Estimates, from a fitted model

Columns: ML-estimated thermal conductivity [W/(m K)]; ML-estimated volume per atom [Å³/atom]
Tl8SnO6 0.86 21.0
Ge0.2Sr0.8F2 1.54 15.24
Nb0.09Ta0.91Se2 5.3 21.8
CsZr4Bi5SeO15 1.06 16.19
Te0.96Se0.04 1.35 33.7
SnSbSe3 0.82 27.2
rhombohedral Li2HfWO6 (R3) 3.33 10.70
C6Cl7H 1.98 18.45